ML-DFT (r2SCAN) predicts that Zn9Cu2Mg in P6/mmm, No. 191 has a C13 of 59 GPa.

ML-DFT (r2SCAN) predicts that CrVTa in Imma, No. 74 has a C13 of 173 GPa.

ML-r2SCAN+U gives CoTiK2P2O8 in P2_1/c, No. 14 a C13 of 51 GPa.

ML-DFT (r2SCAN) gives Ti21Mg8Ge3O8 in P2/m, No. 10 a C13 of 64 GPa.